ML estimates for real and hypothetical materials (not calculations):

## MgMoN2 (P63/mmc), Sb on Mo's site
ML-HSE06 results
remark: further charges may be stable
acceptor ionization energy (1−/0): 0.5 eV

## amorphous Pr$_{2}$Ti$_{2}$O$_{7}$/Si interface
ML-r2SCAN with hybrid band edges results
remark: a learned potential made the glass; this method failed a lab check; 4f levels left out
conduction-band offset ΔE$_{c}$ (barrier for electrons): 1.1 eV

## LaRhIrGa$_{2}$ (I$\bar{4}$m2), Ir–Rh exchange defect, charge: 0
ML-r2SCAN results
defect formation energy E$_{form}$ of a closely spaced antisite pair: 0.0 eV

## Ca2AlAsO6 (P21/c)
ML-r2SCAN results
static ε$_{r}$: 15

## Al$_{0.47}$Y$_{0.37}$Si$_{0.12}$La$_{0.04}$O$_{1.56}$ glass
an ML model of a learned potential results
density (d): 4.0 g/cm^3

## Cr$_{2}$BiSc (R$\bar{3}$m)
ML-r2SCAN+rVV10 results
B$_{0}$: 71 GPa

## Sc5PdAl4 (P4/mmm)
ML-r2SCAN results
estimated band gap: 0.0 eV

## Al$_{0.8125}$In$_{0.1875}$As/Al$_{0.375}$In$_{0.625}$As heterostructure, pseudomorphic on GaAs(110)
ML-HSE06+SOC results
remark: this method failed a lab check
valence band offset (In$_{0.1875}$Al$_{0.8125}$As relative to In$_{0.625}$Al$_{0.375}$As): -0.4 eV